All results below come from a machine-learned surrogate that estimates what the named method would give; none is a calculation or measurement. Some random noise has been added.

Method: ML-predicted r2SCAN+rVV10; property: impurity-modified work of separation; structure: the Ir(111)/MoB2(01-12) (rhombohedral MoB2 type) interface with Cl at 0.14 monolayer coverage (remark: this method has passed no lab check, and failed one on pairs that react); value: 2.1 J/m2.
System: Ir(001) on VN(110) (rock salt type) with a sheet density of 1.2e15 Ti atoms per cm² between them (remark: not checked against measurements); functional: ML-predicted r2SCAN; film-substrate work of separation (including relaxation, with the impurity remaining on the surface where it is more stable): 4.5 J/m2.
We consider the Pt(001)/In2O3(0001) (corundum structure) junction incorporating Al at a dose of 3.2e14 cm^-2 (remark: not checked against measurements), for which the ML-predicted r2SCAN relaxed separation work is 2.7 J/m2.
Note on the Sn(100)/Ta-terminated TaB2(0001) (aluminium diboride type) junction incorporating H at a dose of 2.0e14 cm^-2 (remark: this method has passed no lab check, and failed one on pairs that react): interfacial work of separation with ML-predicted r2SCAN+rVV10 is about 2.9 J/m2.
For NiAl(110) on MgF2(100) (rutile type) with Cl at a dose of 1.0e15 cm^-2 between them (remark: not checked against measurements), the ML-predicted r2SCAN work of separation after relaxation is about 0.04 J/m2.
Result for the Al3Sc(111)-on-Ta2C(0001) (anti-CdI2 type) interface carrying 2.8 atoms/nm² of O (remark: this method has passed no lab check, and failed one on pairs that react), ML-predicted r2SCAN+rVV10 level, relaxed interfacial work of separation: 3.1 J/m2.
Note that the ML-predicted r2SCAN+rVV10 interfacial work of separation for CoAl(110)/ZrO2(-111) (baddeleyite structure) with C at a dose of 3.8e14 cm^-2 between film and substrate (remark: this method failed a lab check: a work of adhesion's change between two substrates) is 1.17 J/m2.
At the ML-predicted r2SCAN level, the relaxed adhesion energy (work per area to split the interface, minimized over which surface keeps the impurity) for an interface holding S at 5.4 atoms per nm² between Cr(110) and HfO2(101) (tetragonal zirconia structure) (remark: not checked against measurements) is 0.3 J/m2.
If ML-predicted r2SCAN is used for the interface between Ti(0001) and ScN(001) (rock salt type) containing Cl at a dose of 9.9e14 cm^-2 (remark: not checked against measurements), the resulting relaxed work of separation (impurity left on the energetically preferred surface) is about 0.3 J/m2.
The value we adopt for the ML-predicted r2SCAN relaxed interfacial work of separation of Ni(001)/TiO2-terminated SrTiO3(001) (cubic perovskite type) with O at 0.62 monolayer coverage between film and substrate (remark: not checked against measurements) is 0.5 J/m2.
With exchange and correlation described by ML-predicted r2SCAN, the relaxed work of adhesion for a film of In(101) on ScPO4(100) (zircon type) with an amount of C equivalent to 0.38 ML at the interface (remark: not checked against measurements) is 0.3 J/m2.
The work of separation after relaxation that ML-predicted r2SCAN+rVV10 assigns to the interface between Ru(0001) and Ti-terminated PbTiO3(100) (tetragonal perovskite type) containing S at a dose of 3.1e14 cm^-2 (remark: this method failed a lab check: a work of adhesion's change between two substrates) is 0.4 J/m2.
With exchange and correlation described by ML-predicted r2SCAN, the relaxed work of adhesion for Al3Sc(111) deposited over N at an areal density of 2.9 nm^-2 on TiSi2(111) (C49 structure) (remark: not checked against measurements) is 1.72 J/m2.
For the work of adhesion (energy per area to part the interface into relaxed surfaces, leaving the impurity where the energy is lower) for the Ag(111)-on-C-terminated WC(0001) (tungsten carbide type) interface carrying 9.8 N atoms per square nanometre (remark: not checked against measurements), the ML-predicted r2SCAN value is 1.1 J/m2.
Going by ML-predicted r2SCAN+rVV10, the work of separation (relaxed separated slabs minus the joined interface, per unit area, with the impurity on its preferred side) for the Fe(110)/B-terminated TiB2(0001) (aluminium diboride type) junction incorporating 6.3 atoms of Cl per square nanometre (remark: this method has passed no lab check, and failed one on pairs that react) should be 1.4 J/m2.
Question: For the W(110)/MoN(10-11) (δ-MoN type) stack with F at a dose of 1.3e15 cm^-2 between the layers (remark: not checked against measurements), what is the relaxed work of separation (impurity left on the energetically preferred surface) in ML-predicted r2SCAN? Answer: about 1.2 J/m2.
The predicted work of separation for a film of Pd(001) on CdF2(111) (fluorite type) with H at 0.27 monolayer coverage at the interface (remark: this method failed a lab check: a work of adhesion's change between two substrates), using ML-predicted r2SCAN+rVV10, is 1.0 J/m2.
Our ML-predicted r2SCAN estimate of the relaxed separation work for Cu(001) on Ti-terminated TiB2(0001) (aluminium diboride type) with 12.6 atoms/nm² of N between them (remark: not checked against measurements) is about 2.7 J/m2.
